ML estimates for real and hypothetical materials:

| Compound | Space group | Functional | Lowest volume plasmon energy E_p [eV] |
|---|---|---|---|
| Nb3Mo2TcAl2 | C2 | ML-DFT (r2SCAN) | 21 |
| Al2Cr3Co | R-3m | ML-DFT (r2SCAN) | 19 |
| Ni5Ir6Zn | Cmmm | ML-DFT (r2SCAN) | 22 |
| Ba2SrZn6 | Cm | ML-DFT (r2SCAN) | 10 |
| Ta3NbFe3Pd18Ru2 | Immm | ML-DFT (r2SCAN) | 10 |
| Hf16AlCo4Si3 | I4/mmm | ML-DFT (r2SCAN) | 18 |
| AgSI4 | I-4m2 | ML-r2SCAN+rVV10 | 4 |
| Hf3MgAs2 | P4/mmm | ML-DFT (r2SCAN) | 18 |
| Y3AlZnFe2 | C2/m | ML-DFT (r2SCAN) | 14 |
| Sc4CS2Se | P2/m | ML-DFT (r2SCAN) | 18 |
| Ti5Pd2 | I4/mmm | ML-DFT (r2SCAN) | 12 |
| Zr4MgZn2Ga | R-3m | ML-DFT (r2SCAN) | 15 |
| TiSnSe | P4/nmm | ML-DFT (r2SCAN) | 18 |
| La4ZnGa3 | Pmm2 | ML-DFT (r2SCAN) | 12 |
| Ti8In2P3N3 | P-3m1 | ML-DFT (r2SCAN) | 16 |
| Nb4CuGa | P4/mcc | ML-DFT (r2SCAN) | 19 |